# Neural-network predictions for materials that may not exist

Q: What does ML-r²SCAN give for HfZrZnC in R3m?
A: The cohesive energy Ec including the spin-orbit interaction is 5.81 eV/atom.

Q: What does ML-r²SCAN give for MnPd3Zn5 in P63/mcm?
A: The cohesive energy Ec including the spin-orbit interaction is 2.97 eV/atom.

Q: What does ML-r2SCAN+rVV10 give for ScBiTe₃ in Pnma?
A: The cohesive energy Ec including the spin-orbit interaction is 3.33 eV/atom.

Q: What does ML-r²SCAN give for BaBi₂V₂O₉ in P1̄?
A: The cohesive energy Ec including the spin-orbit interaction is 5.15 eV/atom.